A fitted model's guesses for possibly hypothetical materials

ML-vdW-DF3-opt2 predicts that tetragonal Co2KSe2 (I4/mmm) has a predicted energy gap of 0.0 eV.
ML-DFT-r2SCAN gives monoclinic Zr4HfN4 (P2/c) a predicted energy gap of 0.0 eV.